Estimates, from a fitted model

# ML-estimated linear thermal expansion coefficient [10⁻⁶/K]; ML-estimated elastic modulus [GPa]
Cr5SiB2 is 9.5 379
Mo0.63Al0.37O2 is 6.9 264
LiGaTeSe4 is 18.1 37.8
HoCd3Br9 is 25.5 22.9
SrMo6O10 is 8.6 179
LaRbS4 is 20.8 45.9
Fe3SiBiTeO10 is 7.5 116
Ta0.9947Ru0.0053 is 6.6 180